Calculated results with some random noise added

approximate HSE06 predicts that the Si-O pair (Si_C–O_i) in 4H-SiC [P6_3mc, No. 186] (remark: the host may rearrange around Si_C–O_i(+4); Si_C–O_i(+4) may not be converged) has a transition level above valence band (+4/+2) of 0.42 eV.